At the ML-DFT-r2SCAN level, BeCaKBO3F2 [I-4] shows an energy spacing of the two uppermost valence bands of 0.048 eV.
At the ML-DFT-r2SCAN level, VGeO3 [P-31m] shows an energy spacing of the two uppermost valence bands of 0.009 eV.